ML-r2SCAN+U gives Ge3Te2S3Br5Cl3 (P1, triclinic) a heat of formation of -0.57 eV per atom. ML-r²SCAN gives UAg3Sr2S6 (C2/m, monoclinic) a heat of formation of -1.32 eV per atom. ML-r²SCAN gives Ag9Ti2O11N (P1, triclinic) a heat of formation of -1.00 eV per atom. ML-r²SCAN gives Hf8CaO17 (R3, rhombohedral) a heat of formation of -3.75 eV per atom.